RuCrF$_{7}$ (P2$_{1}$, #4) by ML-r2SCAN+U+rVV10 => magnetic polarization J 0.02 T
Ba6Sr15TaVB4Mo2 (P3m1) by ML-r2SCAN meta-GGA => plasmonic quality factor −ε$_{1}$/ε$_{2}$ at 633 nm 0.6
NpLaRb$_{2}$S$_{4}$ (P31m, #157) by ML-r2SCAN+rVV10 and r2SCAN => largest effective e$_{31}$ of a substrate-clamped film 0.19 C/m2
ZnPd$_{2}$ (Immm, #71) by ML-r2SCAN meta-GGA => real permittivity ε′ at 633 nm -8
BaCa4Zr3ZnCu2 (C2) by ML-r2SCAN meta-GGA => E$_{coh}$ with spin-orbit coupling 3.3 eV per atom
GaCu$_{2}$BS$_{4}$ (I$\bar{4}$, #82), evaluated at temperature T = 300 K by ML-r2SCAN meta-GGA => lattice thermal conductivity 7 W m-1 K-1
Li2Ba4Cd3P6 (Cmcm) by ML-r2SCAN+rVV10 => minimum lattice thermal conductivity κ$_{min}$ 0.65 W m-1 K-1
spinel tricobalt tetrasulfide by ML-r2SCAN meta-GGA => 44 component of the elastic stiffness tensor in Voigt notation 67 GPa